# Predictions of a model fitted to DFT for materials that may not exist (not simulated directly)

| formula | space group | functional | remark | predicted onset–gap separation (E$_{onset}$ − E$_{gap}$) [eV] |
|---|---|---|---|---|
| BiZnLaS$_{3}$O$_{7}$ | No. 4 | ML-r2SCAN shifted to the HSE06 gap | - | 0.119 |
| K3Si3As3H6Ir2 | P1 | ML-r2SCAN shifted to the HSE06 gap+SOC | - | 0.196 |
| Mn3Zn8Cd4Se15 | I-4 | ML-r2SCAN+rVV10 shifted to the HSE06 gap | - | 0.066 |
| TcSnXeF12 | Cc | ML-r2SCAN+rVV10 shifted to the HSE06 gap | - | 0.096 |
| Al$_{2}$Sr$_{12}$TeH$_{13}$ | No. 2 | ML-r2SCAN+rVV10 shifted to the HSE06 gap | - | 0.172 |
| C$_{13}$H$_{10}$Cl$_{2}$As$_{2}$PtS | No. 2 | ML-r2SCAN+rVV10 shifted to the HSE06 gap | - | 0.096 |
| IrTl$_{2}$K$_{2}$O$_{4}$ | No. 12 | ML-r2SCAN+rVV10 shifted to the HSE06 gap | - | 0.086 |
| Ba4OS3 | Pmm2 | ML-r2SCAN+rVV10 shifted to the HSE06 gap | - | 0.171 |
| Bi$_{4}$Au$_{3}$Pr$_{3}$ | No. 220 | ML-r2SCAN shifted to the HSE06 gap+SOC | 4f levels left out | 0.155 |
| TiCa$_{2}$O$_{4}$ | No. 74 | ML-r2SCAN shifted to the HSE06 gap | - | 0.276 |
| Tl3La2CeS6 | C2/m | ML-r2SCAN+rVV10 shifted to the HSE06 gap | - | 0.467 |
| K2HfNp2S6 | C2/m | ML-r2SCAN+rVV10 shifted to the HSE06 gap | - | 0.106 |
| Mg$_{8}$Sb$_{5}$At | No. 82 | ML-r2SCAN+rVV10 shifted to the HSE06 gap | - | 0.221 |
| C$_{12}$H$_{8}$N$_{2}$O$_{4}$S$_{2}$ | No. 15 | ML-r2SCAN+rVV10 shifted to the HSE06 gap | - | 0.061 |
| Mn2TiTa3(PO4)6 | P1 | ML-r2SCAN+U shifted to the HSE06 gap | - | 0.086 |
| Pb$_{3}$NbScO$_{8}$ | No. 2 | ML-r2SCAN shifted to the HSE06 gap | - | 0.326 |
| Rb3KTiO4 | P21/c | ML-r2SCAN shifted to the HSE06 gap | - | 0.656 |
| NiTeBr$_{2}$ | No. 2 | ML-r2SCAN+rVV10 shifted to the HSE06 gap | - | 0.227 |
| AlCd$_{2}$NaS$_{4}$ | No. 121 | ML-r2SCAN shifted to the HSE06 gap | - | 0.097 |
| Mg$_{2}$RaCs$_{3}$F$_{9}$ | No. 166 | ML-r2SCAN shifted to the HSE06 gap | - | 0.132 |
| C9H9N3O5 | P-1 | ML-r2SCAN+rVV10 shifted to the HSE06 gap | - | 0.061 |
| Sb2O2ICl | P4mm | ML-r2SCAN+rVV10 shifted to the HSE06 gap | - | 0.908 |
| ordered Li$_{4}$MnSn$_{2}$Te$_{5.25}$Se$_{1.75}$ | No. 5 | ML-r2SCAN shifted to the HSE06 gap | - | 0.168 |
| VMg$_{3}$S$_{5}$ | No. 62 | ML-r2SCAN+rVV10 shifted to the HSE06 gap | - | 0.095 |
| PdCs$_{6}$F$_{8}$ | No. 162 | ML-r2SCAN shifted to the HSE06 gap | - | 0.193 |
| DyFeTlCl$_{6}$ | No. 5 | ML-r2SCAN+U+rVV10 shifted to the HSE06 gap | 4f levels left out | 0.632 |
| Nb$_{2}$BiK$_{3}$O$_{8}$ | No. 164 | ML-r2SCAN shifted to the HSE06 gap | - | 0.134 |
| ZrIn$_{2}$F$_{11}$ | No. 72 | ML-r2SCAN shifted to the HSE06 gap | - | 0.094 |
| MgTiO3 | I4/mcm | ML-r2SCAN shifted to the HSE06 gap | - | 0.334 |
| C$_{7}$H$_{14}$ClN$_{10}$O$_{6}$Gd | No. 2 | ML-r2SCAN+rVV10 shifted to the HSE06 gap | - | 0.057 |
| OsBaCsO$_{4}$ | No. 107 | ML-r2SCAN shifted to the HSE06 gap | - | 0.457 |
| MgCaAsAt | No. 166 | ML-r2SCAN+rVV10 shifted to the HSE06 gap | - | 0.580 |